Estimated by a model fitted to DFT

[ML-predicted DFT-HSE06] monoclinic HfO2, nearest-neighbor C_{Hf}–Co_{i} pair: binding energy (positive if they attract) (C_Hf(-4) + Co_i(-1) → C_Hf–Co_i(-5)) = 2.37 eV
[estimated DFT-HSE06] c-Si, nearest-neighbor Pd_{Si}–Ni_{i} pair: binding energy (positive if they attract) (Fermi level at the valence band's top) = 0.36 eV
[ML-estimated DFT-HSE06] wurtzite GaN (P63mc), interstitial Cl next to interstitial K: binding energy (positive if they attract) (Cl_i(0) + K_i(+1) → Cl_i–K_i(+1)) = 0.35 eV
[ML-estimated DFT-HSE06] 4H-SiC, nearest-neighbor Al_{Si}–Mg_{C} pair: binding energy (positive if they attract) (Al_Si(-1) + Mg_C(-1) → Al_Si–Mg_C(-2)) = -0.31 eV
[ML-DFT-HSE06] corundum (Al2O3), nearest-neighbor Cd_{Al}–Fe_{Al} pair: binding energy (positive if they attract) (between neutral defects) = 0.83 eV